Surrogate-model predictions for possibly hypothetical materials (not simulated directly).

ML-DFT-r2SCAN run on ordered Fe2Al0.5Ga0.5O4 (P213) finished: estimated energy band gap = 0.20 eV
ML-HSE06 + SOC run on GaSb–In0.5625Al0.4375As0.5625Sb0.4375 heterointerface, strained to InP (001) (remark: this method failed a lab check) finished: band offset VBM(GaSb) − VBM(In0.5625Al0.4375As0.5625Sb0.4375) = 0.54 eV
ML-DFT-r2SCAN run on PdSn/Si(100), with interfacial Ag finished: interface energy per unit area = 0.87 J/m2
ML-DFT-r2SCAN run on CdF6RbRh (Imma) finished: formation energy = -2.32 eV/atom
ML-DFT-r2SCAN run on LaS9Sc2Y3 (Pnma) finished: m_h* = 0.80 m_0
ML-r2SCAN+rVV10 run on Ca4CdCuTe2 (P4/mmm) finished: estimated energy band gap = 0.00 eV
ML-DFT-r2SCAN run on KHf5Se8 (C2/m) finished: estimated energy band gap = 0.00 eV
ML-r2SCAN+rVV10 run on amorphous Si75Al19Ca6 oxynitride with 50% N (remark: a learned potential made the glass) finished: mass per unit volume = 2.84 g/cc
ML-DFT-r2SCAN run on BaGe (Cmcm), (001) slab finished: workfunction = 2.42 eV
ML-r2SCAN+rVV10 run on Ag2CdSnSe4 (I-42m), (102) surface, from the bulk band edges finished: ionization potential = 5.58 eV
ML-r2SCAN+rVV10 run on CdTe2Mo2Se3 (P-42m), (111) surface finished: ionization potential = 4.92 eV
ML-r2SCAN+rVV10 run on Ca2K4Sb4Sn (Cc), (010) slab finished: surface formation energy = 0.42 J/m2
ML-DFT-r2SCAN run on Ni(Nb) alloy at 550 K finished: GB segregation free energy = -0.62 eV
ML-r2SCAN+rVV10 run on bilayer of NbReTe4 (remark: this method failed a lab check) finished: work of separation = 0.347 J/m2
ML-r2SCAN+rVV10 with HSE06 band edges run on CaWO4(112) covered by TiN(001) finished: Φ_Bn = 0.61 eV
ML-DFT-r2SCAN run on Ag5MgSr (I-4m2), (116) slab finished: workfunction = 3.46 eV
ML-r2SCAN+rVV10 run on Pm-3m BaNbO3(110) on P42/mnm TiO2(101) (remark: this method failed a lab check) finished: work of separation = 2.02 J/m2
ML-r2SCAN+rVV10 run on La16.9Si15.8Al4.1O63.2 glass (remark: a learned potential made the glass) finished: energy of formation = -3.43 eV/atom
ML-r2SCAN+rVV10 run on film of Pd2Si(10-10) on Ho2O2Se(0001) (remark: this method failed a lab check) finished: work of separation = 1.29 J/m2
ML-DFT-HSE06 run on Ba6Cl3F9N2O5 (P3m1) finished: optical permittivity ε_opt = 2.43
ML-HSE06 + SOC run on Al0.0625Ga0.9375As0.3125P0.6875–In0.4375Al0.1875Ga0.375P heterointerface, strained to Al0.125Ga0.875P (001) (remark: this method failed a lab check) finished: band offset VBM(Al0.0625Ga0.9375As0.3125P0.6875) − VBM(In0.4375Al0.1875Ga0.375P) = 0.15 eV
ML-r2SCAN+rVV10 run on Hf23.6Al7.3Sr5.5O63.6 glass (remark: a learned potential made the glass) finished: mass per unit volume = 7.61 g/cc
ML-HSE06 + SOC run on MgS0.875Te0.125/Al0.8125Ga0.1875As on InP(001) (remark: this method failed a lab check) finished: band offset CBM(Al0.8125Ga0.1875As) − CBM(MgS0.875Te0.125) = -0.27 eV
ML-DFT-r2SCAN run on fcc Cu, isolated Mn solute atom finished: enthalpy of solution from the pure element = 0.16 eV
ML-HSE06 + SOC run on Al0.8125Ga0.1875As–Ge heterointerface, strained to Si0.25Ge0.75 (001) (remark: this method failed a lab check) finished: band offset VBM(Al0.8125Ga0.1875As) − VBM(Ge) = -1.11 eV
ML-DFT-r2SCAN run on MoNb2Ti (F-43m), neutral V_Mo, Mo-rich finished: defect formation energy = 2.79 eV
ML-r2SCAN+rVV10 with HSE06 band edges run on R-3 BiI3(0001) on Fm-3m BaSe(100) finished: band offset VBM(BiI3) − VBM(BaSe) = -1.65 eV
ML-DFT-r2SCAN run on glassy CoWB (atomic ratio Co:W:B = 59:6:35) (remark: a learned potential made the glass; the modulus is about 15% above a fully relaxed glass's) finished: E-modulus = 224 GPa
ML-vdW-DF-cx run on Cu2NiSe8Te4Zr6 (Cm) finished: formation energy = -1.00 eV/atom
ML-DFT-r2SCAN run on Cd3PdV12 (Pmmm) finished: formation energy = 0.06 eV/atom
ML-HSE06+D3 run on SeOF2 (Pca21) finished: estimated energy band gap = 5.93 eV
ML-DFT-r2SCAN run on YAg/ZnO(0001) finished: interface energy per unit area = -5.09 J/m2